Learned estimates of DFT results for materials that may not exist:

We ran ML-DFT-r2SCAN on Sc2Ni5Ga4 in Fmmm and found that its imaginary part of the dielectric constant due to interband transitions at 1 eV is 34.
We ran ML-DFT-r2SCAN on MgCoRhGa in F-43m and found that its imaginary part of the dielectric constant due to interband transitions at 1 eV is 34.
When Ga6Li in P4/mmm is calculated with ML-DFT-r2SCAN, the imaginary part of the dielectric constant due to interband transitions at 1 eV is 48.
We ran ML-DFT-r2SCAN on TiFe$_{24}$Zn$_7$ in Cm and found that its imaginary part of the dielectric constant due to interband transitions at 1 eV is 36.
We ran ML-DFT-r2SCAN on TiPd$_3$In in C2/m and found that its imaginary part of the dielectric constant due to interband transitions at 1 eV is 37.
We ran ML-DFT-r2SCAN on Ba$_{12}$ZrSc$_2$Zn$_2$In$_4$ in P4$_2$/mnm and found that its imaginary part of the dielectric constant due to interband transitions at 1 eV is 31.
We ran ML-DFT-r2SCAN on HfZrV$_7$FeIr$_2$ in P4/mbm and found that its imaginary part of the dielectric constant due to interband transitions at 1 eV is 52.
We ran ML-DFT-r2SCAN on CsRb$_3$CaP in P4/nmm and found that its imaginary part of the dielectric constant due to interband transitions at 1 eV is 4.2.
We ran ML-DFT-r2SCAN on ScZr$_2$Ru$_5$Ga$_2$ in P4/mbm and found that its imaginary part of the dielectric constant due to interband transitions at 1 eV is 22.
When Zr$_8$TiAg$_{12}$Pd$_3$ in Cm is calculated with ML-DFT-r2SCAN, the imaginary part of the dielectric constant due to interband transitions at 1 eV is 40.
When Zn4InFe15Ni19Pt in Cmcm is calculated with ML-DFT-r2SCAN, the imaginary part of the dielectric constant due to interband transitions at 1 eV is 25.
When Ca4Rh2Al in R-3m is calculated with ML-DFT-r2SCAN, the imaginary part of the dielectric constant due to interband transitions at 1 eV is 28.
We ran ML-DFT-r2SCAN on Ca$_2$Mg$_{14}$TiGaCo$_2$Ir$_2$ in P4/mmm and found that its imaginary part of the dielectric constant due to interband transitions at 1 eV is 35.
When Hf$_2$ZnAs in P2$_1$/m is calculated with ML-DFT-r2SCAN, the imaginary part of the dielectric constant due to interband transitions at 1 eV is 21.
We ran ML-DFT-r2SCAN on Pd3Ga2Sn4 in C2/m and found that its imaginary part of the dielectric constant due to interband transitions at 1 eV is 49.
We ran ML-DFT-r2SCAN on Y$_2$NiSn$_6$ in Cmmm and found that its imaginary part of the dielectric constant due to interband transitions at 1 eV is 34.